Machine-learning estimates, not calculations

Within ML-HSE06, interstitial Cu beside I substituting for Si in zinc-blende SiC (remark: shallow levels aren't counted) is found to have a CBM-referenced depth of ε(+2/+1) of 0.62 eV. Migration of interstitial Ga in Al2O3 in C2/m (θ-phase, charge -1) was studied in ML-HSE06, where its migration barrier equals 0.46 eV. Within ML-estimated HSE06, P on O's site next to interstitial O in monoclinic HfO2 in P21/c is found to have a binding energy (positive if they attract) (P_O(+1) + O_i(0) → P_O–O_i(+1)) of 4.29 eV. Within ML-HSE06, a nearest-neighbor pair of a vacant O site and P on the Hf site in Hf0.5Zr0.5O2 in hafnia's polar orthorhombic form, with Hf and Zr in alternate (001) planes is found to have a binding energy of the pair in charge state +3 of 0.9 eV. Within ML-HSE06, an Ag_Ga substitution next to La replacing an In atom in In0.5Ga0.5As, with In and Ga in alternate (001) planes (the real alloy is mostly random) is found to have a binding energy evaluated at the conduction band's bottom of -0.04 eV. Within surrogate HSE06, a single N interstitial with Ga on the Hf sublattice as its nearest neighbour in HfSiO4 in I41/amd is found to have a binding energy of the complex formed via Ga_Hf(-2) + N_i(-2) → Ga_Hf–N_i(-4) of -0.87 eV. Within ML-estimated r2SCAN, the +4 state of interstitial Pd atoms in Ga2O3 (β-phase) is found to have a migration barrier of 1.47 eV. Mg on the Cd site next to a Co_i interstitial in cubic CdTe was studied in surrogate HSE06, where its charge-conserving binding energy for Mg_Cd(0) + Co_i(+2) → Mg_Cd–Co_i(+2) equals 0.07 eV. The B_Si-O_Si complex in α-quartz SiO2 was studied in estimated HSE06, where its binding energy (attraction positive) for B_Si(-1) + O_Si(0) → B_Si–O_Si(-1) equals 0.81 eV. Sn on Ga's site next to interstitial N in hexagonal GaN was studied in ML-HSE06, where its pair binding energy at total charge +2 equals -0.98 eV. A complex of K in place of one Ti atom and Sr at a Ti site in anatase TiO2 in I41/amd was studied in ML-estimated HSE06 (remark: shallow levels aren't counted), where its (0/-1) level measured from the valence band maximum equals 1.12 eV. Within ML-predicted HSE06, Hf on the Al sublattice paired with an interstitial Ni atom at nearest-neighbour distance in w-AlN is found to have a binding energy (positive if they attract) (Fermi level at the valence band's top) of -1.24 eV.